Machine-learning estimates, not calculations

{"formula": "ZnTe", "sg": "F-43m", "case": "Ca_Zn-Ge_Zn complex", "xc": "ML-estimated HSE06", "remark": "shallow levels aren't counted", "+2/0 transition level relative to the CBM (downward) [eV]": 1.39}
{"formula": "bixbyite In2O3", "sg": "Ia-3", "case": "first-neighbour pair formed by Cl substituting for O and a single Cd atom replacing In", "xc": "estimated HSE06", "remark": "shallow levels aren't counted", "+1/0 level below the conduction band minimum [eV]": 2.27}
{"formula": "SiGe, ordered as zinc blende (the real alloy is random)", "case": "single Au atom replacing Ge directly beside the Ni interstitial", "xc": "ML-HSE06", "remark": "shallow levels aren't counted", "energy of the -1/-2 transition below the conduction band bottom [eV]": 0.01}
{"formula": "2H-AlN", "case": "O on N's site next to Y on Al's site", "xc": "estimated HSE06", "remark": "shallow levels aren't counted", "0/-1 thermodynamic level below the CBM [eV]": 0.65}
{"formula": "theta-Al2O3", "sg": "C2/m", "case": "Ga on Al's site next to Sr on Al's site", "xc": "ML-estimated HSE06", "remark": "shallow levels aren't counted", "transition level below conduction band (+1/0) [eV]": 5.88}
{"formula": "HfZrO4", "sg": "Pc", "case": "Be on Hf's site next to Sc on Hf's site, an ordered alloy", "xc": "estimated HSE06", "remark": "shallow levels aren't counted", "depth of the 0/-1 level below the CBM [eV]": 4.55}
{"formula": "hexagonal La2O3", "case": "nearest-neighbor pair of a W_La substitution and an Al_La substitution", "xc": "ML-predicted HSE06", "remark": "shallow levels aren't counted", "-2/-3 level below the conduction band minimum [eV]": 0.56}
{"formula": "baddeleyite (ZrO2)", "case": "substitutional Y on the Zr site next to one Ag atom in place of a host Zr atom", "xc": "ML-estimated HSE06", "remark": "shallow levels aren't counted", "transition level below conduction band (-2/-3) [eV]": 3.14}
{"formula": "wurtzite BeO", "case": "Se on O's site next to Y on Be's site", "xc": "estimated HSE06", "remark": "shallow levels aren't counted", "ε(+2/+1) measured down from the conduction band edge [eV]": 8.28}
{"formula": "hexagonal GaN", "case": "hafnium in place of one gallium atom next to a P_Ga substitution", "xc": "ML-HSE06", "remark": "shallow levels aren't counted", "transition level below conduction band (+3/+1) [eV]": 0.87}
{"formula": "β-Ga2O3", "case": "N on O's site next to interstitial Cu", "xc": "estimated HSE06", "remark": "shallow levels aren't counted", "ε(+3/+2) measured down from the conduction band edge [eV]": 3.36}
{"formula": "germanium", "case": "complex of fluorine replacing a germanium atom and substitutional tin on the germanium sublattice", "xc": "ML-predicted HSE06", "remark": "shallow levels aren't counted", "energy of the +1/0 transition below the conduction band bottom [eV]": 0.32}
{"formula": "cubic AlAs", "case": "Mg_Al-V_As pair", "xc": "ML-predicted HSE06", "remark": "shallow levels aren't counted", "depth of the -1/-2 level below the CBM [eV]": 0.3}
{"formula": "alpha-quartz GeO2", "case": "nearest-neighbor pair of an extra, interstitial Fe atom and a F atom occupying an O site", "xc": "estimated HSE06", "remark": "shallow levels aren't counted", "transition level below conduction band (+1/0) [eV]": 1.73}
{"formula": "hafnon, HfSiO4", "case": "nearest-neighbor pair of a Zr atom occupying a Si site and B on the Si site", "xc": "ML-estimated HSE06", "remark": "shallow levels aren't counted", "+2/+1 thermodynamic level below the CBM [eV]": 7.17}
{"formula": "α-quartz SiO2", "case": "nearest-neighbor pair of interstitial nitrogen and nitrogen replacing an oxygen atom", "xc": "ML-estimated HSE06", "remark": "shallow levels aren't counted", "E_C − ε(+2/+1) [eV]": 7.08}